crystal  functional  valence offset (film less substrate) [eV]
P-3m1 MgBr2(0001) on Pm-3m LaAlO3(110)  ML-r2SCAN+rVV10 with HSE06 band edges  -0.7